Surrogate-model predictions

formula	functional	remark	work of separation [J/m2]
CuInSe₂(101) (I-42d) covered by SbI₃(01-12) (R-3)	ML-r2SCAN+rVV10	-	0.3
PtSn(10-11) (P6₃/mmc) covered by TiAl(110) (P4/mmm)	ML-r2SCAN+rVV10	-	3.1
PbClF(001) (P4/nmm) covered by HfO₂(001) (P4₂/nmc)	ML-r2SCAN+rVV10	-	0.3
Bi₂Se₃(0001) (R-3m) covered by Co₂AlSi₂(01-11) (P-3m1)	ML-r2SCAN+rVV10	this method failed a lab check: work of separation	0.7
P42/mnm GeO2(110) on Cmme Pb2OClF(001)	ML-r2SCAN+rVV10	-	1
Co₂AlSi₂(01-11) (P-3m1) covered by PaAs(100) (Fm-3m)	ML-r2SCAN+rVV10	-	2.3
P63/mmc Ru(10-10) on Cmcm CaTi2O4(001)	ML-r2SCAN+rVV10	-	2.6
ScNbO₄(110) (P2/c) covered by ThCu₂P₂(10-11) (P-3m1)	ML-r2SCAN+rVV10	-	1.1
RbSmS₂(0001) (R-3m) covered by InP(111)A (F-43m)	ML-r2SCAN+rVV10	-	0.3
Nb₃Au(110) (Pm-3n) covered by Sr₃SnO(100) (Pm-3m)	ML-r2SCAN+rVV10	-	2.1
I4/mmm Ba2ZnN2(001) on C2/m Al2O3(100)	ML-r2SCAN+rVV10	-	0.5
Pm-3m LuPd(100) on P-3m1 Ag2F(01-11)	ML-r2SCAN+rVV10	-	3.7